Compound	Method	Remark	Result
amorphous Hf53La37Ta10 oxide	ML-r2SCAN+rVV10	a learned potential made the glass	density (d) 8.05 g/cc
W₄₃Al₂₈Ni₁₇Si₁₂ glass (at.%)	ML-DFT (r2SCAN)	a learned potential made the glass; the modulus is about 15% above a fully relaxed glass's	modulus of elasticity 188 GPa